ML-DD-RSH-CAM gives a Sc_Sb center in ordered Ba3Sb0.5P1.5 (I-42d, No. 122) (remark: further charges may be stable) a transition level above valence band (0/-1) of 1.20 eV.

ML-DD-RSH-CAM gives a Co_In center in AgIn2AsS2 (I-4m2, No. 119) (remark: further charges may be stable) a transition level above valence band (0/-1) of 0.24 eV.

ML-r2SCAN+rVV10 with HSE06 band edges predicts that a Ti_Nb center in Au3NbTe4 (P-43m, No. 215) (remark: further charges may be stable) has a transition level above valence band (0/-1) of 0.03 eV.

ML-r2SCAN+rVV10 with HSE06 band edges gives H vacancy in C28H16Cu2RuN12 (P-1) (remark: further charges may be stable) a transition level above valence band (0/-1) of 1.71 eV.

ML-r2SCAN with HSE06 band edges predicts that an Al_Ge center in ordered ZnSi1.5Ge1.5As2P2 (P-1, No. 2) (remark: further charges may be stable) has a transition level above valence band (0/-1) of 0.04 eV.

ML-r2SCAN with HSE06 band edges predicts that a C_O center in Bi25GaO39 (P1, No. 1) (remark: further charges may be stable) has a transition level above valence band (0/-1) of 2.01 eV.

ML-r2SCAN with HSE06 band edges gives a Ge_V center in LaV3O9 (P21/m, No. 11) (remark: further charges may be stable) a transition level above valence band (0/-1) of 1.55 eV.

ML-HSE06 hybrid DFT gives Zn on Ga's site in Ag2GaAlSe4 (I-4) (remark: further charges may be stable) a transition level above valence band (0/-1) of 0.06 eV.

ML-r2SCAN+rVV10 with HSE06 band edges predicts that a Cl_S center in RaS3 (P-421m, No. 113) (remark: further charges may be stable) has a transition level above valence band (0/-1) of 1.13 eV.

ML-r2SCAN with HSE06 band edges predicts that a Mn_Sc center in scandium arsenate (I41/amd, No. 141) (remark: further charges may be stable) has a transition level above valence band (0/-1) of 2.58 eV.

ML-r2SCAN with HSE06 band edges predicts that a Cl_O center in SrLaCrRuO6 (P2, No. 3) (remark: further charges may be stable) has a transition level above valence band (0/-1) of 1.88 eV.

ML-r2SCAN with HSE06 band edges predicts that a Sn_Sb center in BaSbO2Cl (Cmcm, No. 63) (remark: further charges may be stable) has a transition level above valence band (0/-1) of 1.48 eV.

ML-HSE06 hybrid DFT predicts that a Ge_i center in ordered K1.5Na0.5Ge2O3 (R3, No. 146) (remark: further charges may be stable) has a transition level above valence band (0/-1) of 1.71 eV.

ML-r2SCAN+rVV10 with HSE06 band edges gives Cr on Sb's site in KSb (P21/c) (remark: further charges may be stable) a transition level above valence band (0/-1) of 0.96 eV.

ML-r2SCAN+rVV10 with HSE06 band edges predicts that a V_Rb center in Rb3Na6Li2I11 (P-31m, No. 162) (remark: further charges may be stable) has a transition level above valence band (0/-1) of 1.09 eV.

ML-r2SCAN with HSE06 band edges gives a C_As center in gallium(III) arsenide (P63mc, No. 186) (remark: further charges may be stable) a transition level above valence band (0/-1) of 0.03 eV.

ML-DD-RSH-CAM predicts that a Be_In center in Ag2BeIn2S5 (Cm, No. 8) (remark: further charges may be stable) has a transition level above valence band (0/-1) of 0.24 eV.

ML-DD-RSH-CAM gives an As_S center in hafnium trisulfide (P21/m, No. 11) (remark: further charges may be stable) a transition level above valence band (0/-1) of 1.53 eV.

ML-r2SCAN+rVV10 with HSE06 band edges predicts that a V_Fr center in FrGaS2 (C2/c, No. 15) (remark: further charges may be stable) has a transition level above valence band (0/-1) of 0.87 eV.

ML-HSE06 hybrid DFT gives a Sn_Se center in Mg25SnSe27 (Cm, No. 8) (remark: further charges may be stable) a transition level above valence band (0/-1) of 1.95 eV.

ML-DD-RSH-CAM predicts that a N_Ga center in ordered Sc0.5Ga0.5N (P63mc, No. 186) (remark: further charges may be stable) has a transition level above valence band (0/-1) of 2.62 eV.

ML-r2SCAN with HSE06 band edges predicts that Ca on Ba's site in BaZrN2 (P4/nmm) (remark: further charges may be stable) has a transition level above valence band (0/-1) of 2.42 eV.

ML-r2SCAN with HSE06 band edges predicts that a C_Sb center in RbNiSbTe3 (P212121, No. 19) (remark: further charges may be stable) has a transition level above valence band (0/-1) of 0.52 eV.

ML-HSE06 hybrid DFT predicts that a N_O center in sanbornite (barium disilicate) (remark: further charges may be stable) has a transition level above valence band (0/-1) of 2.53 eV.

ML-r2SCAN with HSE06 band edges gives a Mg_Se center in Cd3SeS2 (Cc, No. 9) (remark: further charges may be stable) a transition level above valence band (0/-1) of 2.12 eV.

ML-r2SCAN with HSE06 band edges predicts that P on O's site in CaGa2O4 (Pna21) (remark: further charges may be stable) has a transition level above valence band (0/-1) of 3.29 eV.

ML-HSE06 hybrid DFT predicts that Cl on O's site in Rh2O3 (Pbcn) (remark: further charges may be stable) has a transition level above valence band (0/-1) of 2.41 eV.

ML-r2SCAN with HSE06 band edges gives a F_i center in BaCuTeF (P4/nmm, No. 129) (remark: further charges may be stable) a transition level above valence band (0/-1) of 0.20 eV.

ML-HSE06 hybrid DFT gives a H_i center in BaMgGe (Pnma, No. 62) (remark: further charges may be stable) a transition level above valence band (0/-1) of 0.11 eV.

ML-HSE06 hybrid DFT gives Sb on Ge's site in Sr3Ge4 (Fdd2) (remark: further charges may be stable) a transition level above valence band (0/-1) of 0.76 eV.

ML-HSE06 hybrid DFT predicts that a C_N center in boron nitride (F-43m, No. 216) (remark: further charges may be stable) has a transition level above valence band (0/-1) of 0.99 eV.

ML-r2SCAN+rVV10 with HSE06 band edges gives a K_Sr center in Sr3InSe4Br (I4/mcm, No. 140) (remark: further charges may be stable) a transition level above valence band (0/-1) of 0.68 eV.